# Output of a DFT surrogate for materials that may not exist

[ML-PBEsol] Fe2Co4Pd (Fm-3m): phonon-limited resistivity at 300 K = 3.57 μΩ cm
[ML-r²SCAN] Ti2PdZn(110) slab (Fm-3m): work function = 4.17 eV
[ML-r²SCAN] molybdenum (Im-3m), platinum dissolved at low concentration: heat of solution from its element = 0.33 eV
[ML-r2SCAN+rVV10 with HSE06 band edges] hexagonal AuSn(10-10)/SiO2(001) (P4_12_12) interface (remark: this method failed a lab check): electron barrier = 3.44 eV
[ML-r2SCAN+rVV10] Sc4AsSe3 (Pmmm): formation energy = -1.82 eV per atom
[ML-r2SCAN+rVV10] TaTe2I3O5 (I-42m) (remark: without LO-TO splitting): highest zone-center phonon = 785 cm⁻¹
[ML-r²SCAN] Rh2V9 (P4/mmm): plasma frequency = 3.98 eV
[ML-r²SCAN] W3Cd/amorphous HfO2 stack (remark: a learned potential made the glass): unrelaxed work of separation = 1.32 J/m²
[ML-r²SCAN] BaLa2In2O7 (P4_2/mnm): static dielectric constant = 23.7
[ML-r2SCAN+rVV10] amorphous Ta56Te32B12 oxide (remark: a learned potential made the glass): formation energy = -2.39 eV/atom
[ML-r2SCAN+rVV10] amorphous Al0.55B0.26Si0.19O0.7N0.6 (remark: a learned potential made the glass): Young's modulus = 161 GPa
[ML-r2SCAN+rVV10] Cu(111) on B-ended AlB2(0001) (aluminium diboride structure) (remark: this method failed a lab check): work of separation = 3.32 J/m²
[an ML model of a dielectric-dependent hybrid with spin–orbit coupling] KNbO3/PbHfO3 heterojunction on LSAT(001) (remark: this method failed a lab check): electron barrier from the first layer into the second = 0.99 eV
[ML-r²SCAN] Cu2HfSe2S (C2/m): formation energy = -0.91 eV per atom
[ML-r²SCAN] KBa15Sr7GdAs16(010) slab (P1): surface energy = 0.53 J/m²
[ML-r²SCAN] Zr6AlZn16Pd2 (Pnnm): plasma frequency = 2.52 eV
[ML-r2SCAN+rVV10] monolayer MoSSe (Se side down) contacted by TiTe2: unrelaxed work of separation = 0.28 J/m²
[ML-HSE06 with spin–orbit coupling] In0.3125Ga0.6875As/In0.25Al0.75As on In0.5Al0.5As(001) (remark: this method failed a lab check): hole barrier from the first layer into the second = 0.40 eV
[ML-r2SCAN+rVV10] ZnAsSb (Pmn2_1): formation energy = -0.11 eV per atom
[ML-r²SCAN] RePt2 (Immm): formation energy = -0.13 eV per atom
[ML-r2SCAN+rVV10 with HSE06 band edges] GaAlSb2 (R3m), interstitial H, in the growth that favours it most (remark: further charges may be stable): formation energy with Fermi level in mid gap = 1.81 eV
[ML-HSE06] K2Mg3H8 (C2/m): predicted band gap = 4.44 eV
[ML-r2SCAN+rVV10 with HSE06 band edges] ordered Ga0.8Al0.2As (R3m), Ge atom occupying an Al lattice site (remark: further charges may be stable): transition level above valence band (+1/0) = 1.43 eV
[ML-HSE06 with spin–orbit coupling] CdSe1−xTex (x = 0.0625)/InAs heterojunction on Al0.875Ga0.125Sb(001) (remark: this method failed a lab check): hole barrier from the first layer into the second = -0.70 eV
[ML-r2SCAN+rVV10] ordered CdTe0.75Se0.25(11-21) slab (P3m1): surface energy = 0.44 J/m²
[ML-r²SCAN] amorphous Se60Sc24Nb16 (remark: a learned potential made the glass): static dielectric constant = 20.4
[ML-r²SCAN] Rb3AgMo2O8 (P-3m1): bulk modulus = 35.5 GPa
[ML-r2SCAN with HSE06 band edges] film of Nb3Ir on Si(100) (remark: this method failed a lab check): electron barrier = 0.40 eV
[ML-HSE06] CuCd2MnSe4 (I-42m): predicted band gap = 0.00 eV
[ML-r²SCAN] La6MgAg (I4/mmm): phonon-limited resistivity at 300 K = 111 μΩ cm
[ML-r²SCAN] sodium bromate (R3m): electronic permittivity = 2.72
[ML-r²SCAN] Na2Cr2GeWO12 (P3m1): bulk modulus = 54 GPa